Estimates, from a fitted model

For each compound: ML-estimated band gap [electron volts]; ML-estimated modulus of elasticity [GPa]; ML-estimated volume per atom [Å³ per atom]; ML-estimated highest Γ-point phonon frequency [cm⁻¹]; ML-estimated total thermal conductivity [W/(m K)]
AgSb0.2As0.8F6: 4.45, 19.5, 14.46, 714, 0.91
BiAgBaS3: 1.42, 55, 25.7, 276, 0.459
SnAgKSe3: 1.61, 27.2, 28.8, 244, 0.437
Pb0.93Ag0.07Se: 0.32, 60, 28.3, 73.4, 0.86
Ta2Sr3Te11As: 0.54, 37.7, 31.6, 230, 0.54
Sc2Cd2S5: 2.48, 68, 22.3, 378, 2.29
BiNb0.3Rh0.7F8: 2.05, 31.0, 14.68, 695, 0.96
P21/c Sr2NiP2S8: 2.18, 47.8, 22.7, 620, 1.29
BS0.5BrO0.5: 4.26, 16.6, 23.9, 1593, 2.88
AgSb3PbSe6: 0.82, 40.0, 26.6, 202, 0.482
R-3m SrNiPt3O8: 1.95, 110, 13.83, 644, 5.9
Na2CeP2Se2O12: 3.93, 76, 13.53, 1127, 1.94
GePbS2: 1.32, 44.0, 23.4, 326, 0.84
TaNdN2O: 1.95, 306, 12.85, 855, 4.13
Sc2Na2Sb2O7: 3.57, 78, 14.35, 695, 1.88
K2TcCl6 (potassium hexachlorotechnetate): 2.17, 21.7, 26.4, 355, 1.00
Pb0.4Sn0.6Se: 0.20, 66, 27.7, 65.8, 1.02
TmKRb2Cl6: 6.76, 23.5, 32.5, 287, 1.02
Pnma InCa3P3: 1.57, 81, 24.1, 330, 2.33
GaO6Sr2V: 2.49, 183, 11.64, 803, 3.73
Ga1.71Cu0.29Se2.65: 1.84, 63, 23.8, 277, 2.73
Sr3Ga2N4: 2.41, 131, 16.01, 640, 2.96
Fe0.8Cu1.12O0.99N0.09: 1.34, 105, 11.56, 611, 3.04
Ba0.3Sr1.7ZnWO6: 3.64, 146, 12.74, 847, 2.29